Estimates for ideal, clean interfaces

Compound & Method & Ideal work of separation [J/m²] \\
\hline
tetragonal NbPd3(001)/hexagonal NbN(10-12) interface & ML-r2SCAN+rVV10 & 4.15 \\